Throughout this document, values are a machine-learned model's estimates of what the named functional would produce, not calculations or measurements. Some random noise has been added.

The ML-estimated r2SCAN prediction for the segregation energy (best interface site versus semiconductor bulk, negative values favour pile-up) of interstitial Pt at the Si(001) face beneath a layer of Sc3Si5 (remark: an idealized interface) is -3.1 eV.
For reference, the ML-estimated HSE06 neutral-pair binding energy for one S atom in place of a host O atom and the B_i defect side by side in rock-salt MgO is 0.3 eV.
The ML-estimated r2SCAN functional places the interface segregation energy (referenced to the dopant inside the semiconductor, negative if the best interface site attracts it) for a substitutional B atom at the interface of Ca on Si(111) (remark: an idealized interface) at 0.03 eV.
Within ML-estimated r2SCAN, the segregation energy (final minus initial energy as the dopant leaves the semiconductor interior for the best interface site) for Au at an interstitial site at the interface between LaGa2 and Si(001) (remark: an idealized interface) comes to -2.76 eV.
The short answer is that the ML-estimated HSE06 interstitial-to-cluster binding energy for a monovacancy with one As substituted in its first shell in Si with a single Ta interstitial attached (remark: all defects neutral) is 3.28 eV.
The ML-estimated HSE06 number for the binding energy (neutral pair relative to its separate neutral parts, positive if bound) of Nb occupying one Si site as a nearest neighbour of one B atom in place of a host Si atom in SiGe (F-43m) is about 1.55 eV.
ML-estimated HSE06 | a complex of the C_i defect and one Pt atom in an interstitial position at nearest-neighbour separation in SiGe (F-43m) | pairing energy (isolated neutral defects minus neutral pair, positive if bound) | about 1.27 eV
Evaluating the binding energy (energy released when two neutral defects form a neutral pair) for a pair of adjacent defects in monolayer WSe2 comprising one Zr atom adsorbed on the sheet and an extra Fe atom on the monolayer with ML-estimated HSE06 gives 2.01 eV.
For Sn occupying one Si site at the PdGa/Si(111) interface (remark: an idealized interface), ML-estimated r2SCAN gives the best-site segregation energy (interface minus semiconductor interior) as about -0.70 eV.
The table lists the ML-estimated r2SCAN+rVV10 relaxed separation work (lower of the values for leaving the impurity on the film or on the substrate) for Os(0001) on rhenium diboride-type ReB2(11-20) with 1/4 ML of S between them (remark: this method has passed no lab check, and failed one on pairs that react) as about 2.9 J/m².
The value we adopt for the ML-estimated r2SCAN segregation energy (energy change on moving the dopant from inside the semiconductor to its most stable interface site) of an interface between Al and Si(111) containing the C interstitial (remark: an idealized interface) is -3.0 eV.
Next is an interstitial Au atom at an interface site in the WGe2/Si(001) stack (remark: an idealized interface), where ML-estimated r2SCAN puts the segregation energy (minimum dopant energy over interface sites minus its energy within the semiconductor) at about -2.17 eV.
The ML-estimated r2SCAN+rVV10 data give the relaxed adhesion energy (work per area to split the interface, minimized over which surface keeps the impurity) for the interface between Sb(0001) and Si-ended CoSi(111) (FeSi structure) containing 3.0 atoms/nm² of F (remark: this method has passed no lab check, and failed one on pairs that react) as 1.11 J/m2.
